{"compound": "In₀.₈₁₂₅Ga₀.₁₈₇₅As₀.₇₅P₀.₂₅/In₀.₅Ga₀.₅As₀.₈₇₅P₀.₁₂₅ interface, pseudomorphic on Al₀.₆₈₇₅Ga₀.₃₁₂₅As(001)", "method": "ML-HSE06+SOC", "remark": "this method failed a lab check", "electron barrier from the first layer into the second [eV]": 0.15}
{"compound": "PrPt₂Si₂", "space_group": "C2/m", "method": "ML-r2SCAN", "remark": "4f levels left out", "estimated band gap [eV]": 0.00}